glassy Si-Sc-Ta-O (cation ratio Si:Sc:Ta = 59:21:20) by ML-HSE06 (remark: a learned potential made the glass) -> estimated band gap including tail states 5.26 eV
indium orthovanadate [P2/c, monoclinic], Co(In) by ML-DD-RSH-CAM (remark: further charges may be stable) -> (0/-) acceptor level above the valence band 1.70 eV
Ra4Se3O [R-3m], at 300 K by ML-r2SCAN+rVV10 -> κ_lat without phonon-isotope scattering 1.80 W m-1 K-1
AlAs0.6875Sb0.3125/Hg0.25Cd0.75S0.9375Se0.0625 on InP(110) by ML-HSE06 with spin–orbit coupling (remark: this method failed a lab check) -> band offset CBM(second layer) − CBM(first layer) -1.16 eV
amorphous Si47Zr32Ni21 oxide by ML-r2SCAN+rVV10 (remark: a learned potential made the glass) -> per-atom formation energy -3.02 eV atom⁻¹
CrMnZr12S4(111) slab [Pmmm, orthorhombic] by ML-r²SCAN -> workfunction 3.43 eV
β-In0.5Al0.5GaO3/β-In0.5Al1.5O3 grown on β-Al0.25Ga1.75O3(001) by an ML model of a dielectric-dependent hybrid with spin–orbit coupling (remark: this method failed a lab check) -> band offset CBM(second layer) − CBM(first layer) 0.86 eV
Cr3Sb5O16 [C2/c, monoclinic] by ML-r2SCAN+U (remark: without LO-TO splitting) -> highest optical phonon frequency at Γ 811 cm⁻¹
Ra4Ca5V6S20 [P4/mmm] by ML-r²SCAN -> estimated VBM–CBM gap 0.00 eV
SnHfOs2(221) slab [Fm-3m, cubic] by ML-r²SCAN -> γ_surf 2.57 J m⁻²
PtTe contact to monolayer arsenene by ML-r2SCAN+rVV10 -> work per unit area to rigidly separate the interface 0.32 J m⁻²
NiGa7Zn [Pmma, orthorhombic] by ML-r²SCAN -> E_f -0.03 eV atom⁻¹